Estimates, from a fitted model

# ML-estimated band gap [eV]; ML-estimated optical dielectric constant; ML-estimated volume per atom [Å³]; ML-estimated melting temperature [K]; ML-estimated static dielectric constant
Ir2CoS4: 0.79 13 16.61 1591 14.0
AgPrBaO3: 3.09 4.6 18.31 1679 17.9
CsSn0.48Pb0.52I3: 1.34 6.5 46.5 788 26.4
ScCl0.6F0.4O: 5.82 3.3 15.80 1881 10.0
Ag3LaK2Te4: 1.49 7.2 30.9 1179 12.5
Ga0.6Al0.4GeO3: 4.80 3.4 11.91 1594 8.8
Cd2BeLa2Te6: 1.36 9 30.7 1258 15.7
Sb2Pd3S8: 1.46 9 21.7 871 16.3
Na0.485Tl0.015SnPb1.75S4: 1.59 9 24.7 997 52
Zn0.6Mn0.4Ga2Se4: 2.42 6.5 24.3 1281 10.2
In4Cl0.5F0.5I3O4: 2.50 4.3 23.5 1213 10.4
Ag2Ca2SbP: 0.61 14 22.2 1467 20.3
RuSe0.75S1.21: 1.20 14 15.64 1762 17.5
Cs1.97Rb0.03NaSbCl6 (Fm-3m): 3.16 3.2 31.5 820 9.1
I3NO4F10: 3.88 2.7 15.34 337 6.3
CsPbI2.9Br0.1: 1.81 5.2 45.7 776 18.6